Au₃Ca₂Cu₃MnPd₅ (space group Cmmm, no. 65) was studied in ML-DFT-r2SCAN, where its single-crystal elastic constant C44 equals 45 GPa.
Within ML-r²SCAN+rVV10, mercury tin sulfide (HgSnS) (space group P2₁/m, no. 11) is found to have a single-crystal elastic constant C44 of 9 GPa.
Within ML-r²SCAN+rVV10, TaSe4 (space group P4/mcc) is found to have a single-crystal elastic constant C44 of 31 GPa.
B₂SSc₂ (space group C2/c, no. 15) was studied in ML-DFT-r2SCAN, where its single-crystal elastic constant C44 equals 119 GPa.
tantalum cobalt carbide (Ta₂CoC) (space group R3̄m, no. 166) was studied in ML-DFT-r2SCAN, where its single-crystal elastic constant C44 equals 95 GPa.
Within ML-r²SCAN+U, magnesium iron lithium oxide (Mg₆FeLiO₈) (space group Cmmm, no. 65) is found to have a single-crystal elastic constant C44 of 134 GPa.
Within ML-DFT-r2SCAN, rhodium iridium platinum telluride (RhIr₂PtTe) (space group P6̄m2, no. 187) is found to have a single-crystal elastic constant C44 of 37 GPa.
Ga2Al2Ge2C (space group I4/mmm) was studied in ML-DFT-r2SCAN, where its single-crystal elastic constant C44 equals 41 GPa.
the Eu-Zn compound EuZn₅ (space group P6/mmm, no. 191) was studied in ML-DFT-r2SCAN, where its single-crystal elastic constant C44 equals 48 GPa.
Ge₁₅Mn₁₂Pt₅Sc₄V₄ (space group P4/m, no. 83) was studied in ML-DFT-r2SCAN, where its single-crystal elastic constant C44 equals 64 GPa.
Within ML-DFT-r2SCAN, PdSe2 (space group Pa-3) is found to have a single-crystal elastic constant C44 of 20 GPa.
potassium sodium nickel oxide (K₂Na₄Ni₅O₁₅) (space group P2₁, no. 4) was studied in ML-PBEsol+U, where its single-crystal elastic constant C44 equals 22 GPa.